Rough figures, taken from calculations and perturbed at random.

For a N–H defect pair (N_O–Hᵢ) in monoclinic HfO₂ (P2₁/c) (remark: the host may rearrange around N_O–H_i(+5); N_O–H_i(+5) may not be converged), approximate PBE0 gives the binding energy for (N_O-Hᵢ) (q = +5) from N_O (q = +4) + Hᵢ (q = +1) (> 0 is attractive) as -0.2 eV.
Property: binding energy for (Nb_Zr-Oᵢ) (q = -2) from Nb_Zr (q = 0) + Oᵢ (q = -2) (> 0 is attractive); system: Nb on Zr's site next to interstitial O in monoclinic ZrO2 (P21/c); approximate PBE0 value: 0.0 eV.
Checked the approximate HSE06 binding energy for Fermi level at the host's own trapped hole's level (> 0 is attractive) for a vacancy–H defect pair (Vac_Hf–Hᵢ) in HfO₂ (Pca2₁) (remark: the host may rearrange around v_Hf–H_i(+2); a lower state of v_Hf–H_i(+2) may be missing; v_Hf(0) can rearrange into a lower defect; the host may rearrange around v_Hf(0); v_Hf can rearrange into a lower defect) and got about 1.7 eV.
The approximate HSE06 prediction for the binding energy for (Al_Hf-La_Hf) (q = +2) from Al_Hf (q = +1) + La_Hf (q = +1) (> 0 is attractive) of an Al–La defect pair (Al_Hf–La_Hf) in ordered Hf₀.₅Zr₀.₅O₂ (Pc, ordered alloy phase) (remark: the host may rearrange around Al_Hf–La_Hf(+2); the host may rearrange around Al_Hf(+1); the host may rearrange around La_Hf(+1)) is about 1.03 eV.
The predicted binding energy for (N_O-Sr_La) (q = -2) from N_O (q = -1) + Sr_La (q = -1) (> 0 is attractive) for N on O's site next to Sr on La's site in hexagonal La2O3 (P-3m1), using approximate PBE0, is about -0.3 eV.
